Estimates from a network trained on simulations for possibly hypothetical materials (not first-principles results):

ML-r2SCAN+rVV10 with HSE06 band edges gives monolayer PtTe2 on HfN(100) (remark: this method failed a lab check) an electron Schottky barrier of 0.7 eV.